compound; space group; theory; result
Ca4Te3Se; P2/c; ML-r2SCAN+rVV10 shifted to the HSE06 gap; birefringence (λ = 589 nm) 0.0025
Cs3RbZn2H8; P-3m1; ML-r2SCAN shifted to the HSE06 gap; direct absorption onset at α = 1 μm⁻¹ 4.99 eV